Estimates for ideal, clean interfaces

Formula	Theory	Remark	Ideal work of separation [J/m^2]
Amm2 BaTiO3(010) on Fm-3m NaCl(100)	ML-estimated r2SCAN+rVV10	-	0.51
Pnma CoB(110) on top of F4̄3m GaP(100)	ML-estimated r2SCAN+rVV10	this method failed a lab check: work of separation	2.59